Machine-learning estimates, not calculations

zinc-blende GaAs [F-43m], Sn on Ga's site next to interstitial Na / surrogate hybrid DFT (HSE06) / binding energy (positive if they attract) (Sn_Ga(+1) + Na_i(+1) → Sn_Ga–Na_i(+2)): -0.31 eV
baddeleyite-type HfO<sub>2</sub>, complex formed by a Hf vacancy defect and a vanadium interstitial / estimated hybrid DFT (HSE06) / binding energy (positive if they attract) (v_Hf(-1) + vanadium_i(+3) → v_Hf–vanadium_i(+2)): 3.62 eV
diamond (C), Zn<sub>C</sub>–Li<sub>i</sub> / estimated hybrid DFT (HSE06) (remark: shallow levels aren't counted) / transition level below conduction band (+1/0): 4.45 eV
4H-SiC, Ca<sub>Si</sub>–N<sub>C</sub> / surrogate hybrid DFT (HSE06) (remark: shallow levels aren't counted) / transition level above valence band (0/-1): 0.95 eV
ZnGaInO<sub>4</sub> [P2/m], Ge<sub>Ga</sub>–Lu<sub>Ga</sub>, compositionally ordered alloy / ML-hybrid DFT (HSE06) / binding energy (positive if they attract) (Fermi level at the valence band's top): -0.02 eV
Ga2O3 [C2/m], Cd migration by the vacancy mechanism, β-phase, on Ga's site, paired with a vacancy of Ga, charge -4 / ML-DFT (r2SCAN) / migration barrier: 1.99 eV
diamond-cubic Ge [Fd-3m], Se on Ge's site next to interstitial Na / ML-hybrid DFT (HSE06) / binding energy (positive if they attract) (Se_Ge(+2) + Na_i(+1) → Se_Ge–Na_i(+3)): -0.55 eV
BN [F-43m], Pd migration by the interstitial mechanism, zinc-blende, charge +2 / ML-DFT (r2SCAN) / migration barrier: 2.11 eV
YF<sub>3</sub> [Pnma], diffusion of interstitial Au, orthorhombic, q=+3 / estimated DFT (r2SCAN) / migration barrier: 1.94 eV
ZnTe [F-43m], Cu on Zn's site next to Sn on Zn's site / ML-estimated hybrid DFT (HSE06) / binding energy (positive if they attract) (Cu_Zn(-1) + Sn_Zn(+2) → Cu_Zn–Sn_Zn(+1)): 0.64 eV
wurtzite AlN [P6<sub>3</sub>mc], Be<sub>Al</sub>–N<sub>i</sub> / estimated hybrid DFT (HSE06) / binding energy (positive if they attract) (Be_Al(-1) + N_i(0) → Be_Al–N_i(-1)): 0.94 eV
baddeleyite (ZrO<sub>2</sub>), Cl<sub>O</sub>–Fe<sub>Zr</sub> / surrogate hybrid DFT (HSE06) / binding energy (positive if they attract) (Cl_O(+3) + Fe_Zr(+1) → Cl_O–Fe_Zr(+4)): 0.13 eV